Formula, Space group, System, Functional, E_form [eV]
orthorhombic La3Co4Ni3SbRh, "Pnma, #62", "neutral vacancy on the Rh sublattice (VRh), rhodium chemical potential at its upper limit", ML-r2SCAN, 1.28
orthorhombic ordered ZnSb0.5As0.5, "Pca2_1, #29", "neutral vacancy on the As sublattice (VAs), arsenic chemical potential at its upper limit", ML-r²SCAN+rVV10, 2.15
tetragonal La2Pd5Si, "I4mm, #107", "neutral vacancy on the La sublattice (VLa), lanthanum chemical potential at its upper limit", ML-r2SCAN, 3.65
Fe6SnSb, P-6m2, "neutral Sn vacancy, Sn-rich", ML-r2SCAN, 1.54
trigonal InAl2BiSb2, "P3m1, #156", "neutral vacancy on the Al sublattice (VAl), aluminum chemical potential at its upper limit", ML-r²SCAN+rVV10, 1.97
TaRh3, Pm-3m, "neutral Rh vacancy, Rh-rich", ML-r2SCAN, 2.99
orthorhombic SrLaPd2, "Pmmn, #59", "neutral vacancy on the Pd sublattice (VPd), palladium chemical potential at its upper limit", ML-r2SCAN, 1.46
rhombohedral KAsO2NH, "R-3, #148", "neutral vacancy on the O sublattice (VO), oxygen chemical potential at its upper limit", ML-r2SCAN, 2.22
orthorhombic GaAl2Sb3, "Imm2, #44", "neutral vacancy on the Sb sublattice (VSb), antimony chemical potential at its upper limit", ML-r²SCAN+rVV10, 3.64
K2TaNbO6, R3, "neutral O vacancy, O-rich", ML-r2SCAN, 6.05
NaPtIn2, Cmcm, "neutral Pt vacancy, Pt-rich", ML-r2SCAN, 1.86
cubic Nd4CuTe3, "Pm-3m, #221", "neutral vacancy on the Te sublattice (VTe), tellurium chemical potential at its upper limit", ML-r²SCAN+rVV10, 4.39